compound	functional	remark	predicted Tauc gap [eV]
Al20.9B12.8Si6.4O52.7N7.2 glass	ML-r²SCAN with HSE06's shift	a learned potential made the glass; this method failed a lab check	5.93